Machine-learning estimates, not calculations

Task: estimate the ML-estimated HSE06 result for a nearest-neighbor pair of a C_i interstitial and a V_Mg vacancy in periclase (MgO) (remark: shallow levels aren't counted).
Answer: thermodynamic +2/0 level above the valence band 2.18 eV

Task: estimate the ML-predicted HSE06 result for the C_O-P_O complex in wurtzite ZnO (P63mc) (remark: shallow levels aren't counted).
Answer: transition level above valence band (+1/0) 1.64 eV

Q: What does ML-HSE06 give for Ca on Sn's site next to Sr on Sn's site in rutile SnO2 (remark: shallow levels aren't counted)?
A: The E(-3/-4) − E_VBM is 2.56 eV.

Task: estimate the ML-predicted HSE06 result for Al on the Hf site next to a P_O substitution in ferroelectric orthorhombic HfO2 (remark: shallow levels aren't counted).
Answer: transition level for 0/-2 relative to the VBM 3.07 eV

Task: estimate the ML-HSE06 result for Fe on Si's site next to interstitial H in 4H-SiC (remark: shallow levels aren't counted).
Answer: 0/-1 level relative to the VBM 2.25 eV

Q: What does surrogate HSE06 give for the Be_C-F_i complex in diamond (remark: shallow levels aren't counted)?
A: The ε(-1/-2) − E_V is 3.34 eV.

Task: estimate the surrogate HSE06 result for an Ag_Ga substitution paired with substitutional Sc on the Ga sublattice in α-GaN (remark: shallow levels aren't counted).
Answer: transition level above valence band (+1/0) 0.13 eV

Task: estimate the ML-estimated HSE06 result for the Mg_B-Fe_i complex in bulk hexagonal BN (remark: shallow levels aren't counted).
Answer: ε(+1/0) referenced to the valence band edge 2.32 eV